Estimates, from a fitted model

Columns: ML-estimated atomic volume [Å³]; ML-estimated thermal conductivity k [W/mK]; ML-estimated enthalpy of formation from the elements [eV/atom]; ML-estimated point of fusion [K]
LiGaH9C2N | 9.95, 1.89, -0.22, 415
EuLiF3 | 12.11, 2.85, -3.8, 1264
Cl3H9N3Ru (#11) | 11.32, 1.82, -0.53, 499
Ga2BaTe2 | 30.8, 0.96, -1.0, 1187
MgTiF6 | 13.93, 5.4, -3.7, 1194
GdLa2LiCs2O6 | 18.82, 1.18, -3.0, 1782
HgO19Sc10Tb2 | 12.20, 2.84, -3.7, 2097
FeZrH5N6Cl4O2 | 14.94, 1.79, -0.69, 552
Er0.95Pr0.05 | 30.6, 8.7, -0.08, 1646
Co2Hf4O | 15.81, 3.96, -1.1, 1827
FeBNF5 | 13.24, 1.99, -2.3, 638
As3NaSi3 | 23.4, 3.83, -0.29, 1021
PdBaO3 | 14.45, 3.78, -1.7, 1567
MnCuSe2 | 21.3, 6.8, -0.49, 1125
Ca0.69Sr0.31TiGeO5 (#14) | 12.36, 2.25, -2.9, 1547
FePF8 | 13.50, 2.37, -2.6, 436